Output of a DFT surrogate for known or invented materials (not first-principles results)

Compound & Space group & Case & Functional & Remark & Result \\
\hline
TaW$_2$Pt$_2$ & P4/mmm & - & ML-HSE06 & - & predicted electronic band gap 0.0 eV \\
Ho3Fe2Ni7 & R-3m & - & ML-r2SCAN & 4f levels left out & predicted electronic band gap 0.0 eV \\
CaIn$_6$Bi & Cmmm & In_Ca + Ca_In antisite pair, charge: 0 & ML-r2SCAN & - & close anti-site pair energy 0.5 eV \\
SrCu8Au4Zn & I4/mcm & (112) surface & an ML model of the study of adsorption in HSE06+D4 (starting from r2SCAN's structures) & - & energy of adsorption of hydrogen from D4-corrected HSE06 -0.5 eV \\